Properties predicted by machine learning for known or invented materials (not calculations):

At the ML-r²SCAN+rVV10 level, monoclinic PbAuAg$_{2}$Te$_{4}$ (C2) shows a predicted band gap with spin-orbit coupling of 0.00 eV.
At the ML-r2SCAN level, tetragonal BiAu$_{2}$Er$_{5}$ (I4/mcm) (remark: 4f levels left out) shows a predicted band gap with spin-orbit coupling of 0.00 eV.
According to ML-r2SCAN, Au2Zn3Y2 (P63/mmc) has a predicted band gap with spin-orbit coupling of 0.00 eV.
According to ML-HSE06, orthorhombic Zr$_{2}$LuNaO$_{6}$ (Imm2) has a predicted band gap with spin-orbit coupling of 5.42 eV.
At the ML-HSE06 level, orthorhombic Ga$_{6}$Mg$_{9}$Sr$_{6}$P$_{16}$ (Pccn) shows a predicted band gap with spin-orbit coupling of 1.41 eV.
According to ML-r2SCAN, cubic Rb$_{2}$MnFeC$_{6}$N$_{6}$ (Fm$\bar{3}$m) has a predicted band gap with spin-orbit coupling of 2.76 eV.
At the ML-r2SCAN level, triclinic AlCuIrMg (P1) shows a predicted band gap with spin-orbit coupling of 0.00 eV.
At the ML-r2SCAN level, PbMg2(BO3)2 (Pccn) shows a predicted band gap with spin-orbit coupling of 3.77 eV.